The following values are all machine-learning estimates of the named functional's results, rather than calculations or measurements. Some random noise has been added.

As for an overlayer of Ag (111) on W2C (111) with 7.1e14 O atoms per square centimetre at the buried interface (remark: not checked against measurements), the relaxed adhesion energy (work per area to split the interface, minimized over which surface keeps the impurity) with estimated r²SCAN comes out at 0.6 J m-2.
Checked the estimated r2SCAN+rVV10 relaxed film-substrate work of separation for an overlayer of Ag (111) on Pd2Si (10-11) with 2.3e14 atoms/cm² of Zr at the buried interface (remark: this method has passed no lab check, and failed one on pairs that react) and got 2.41 J m-2.
Result for an overlayer of Zn (0001) on LiGaO2 (100) with 3.2 C atoms per square nanometre at the buried interface (remark: not checked against measurements), estimated r²SCAN level, impurity-modified work of separation: 1.1 J m-2.
For an overlayer of Pt (111) on B-terminated TiB2 (0001) with 9.0 atoms of F per square nanometre at the buried interface (remark: not checked against measurements), the impurity-modified work of separation expected from estimated r²SCAN is about 0.3 J m-2.
For reference, the estimated r²SCAN interfacial work of separation (both surfaces relaxed, impurity retained by the one that binds it more strongly) for Pd (111) in contact with baddeleyite-structured ZrO2 (111) across an interface containing Mg at 0.33 monolayer coverage (remark: not checked against measurements) is about 1.2 J m-2.
Entry for Au (111) deposited over 9.9e14 atoms/cm² of Cl on TiN (110) (remark: not checked against measurements): estimated r²SCAN relaxed adhesion energy (work per area to split the interface, minimized over which surface keeps the impurity) = 0.4 J m-2.
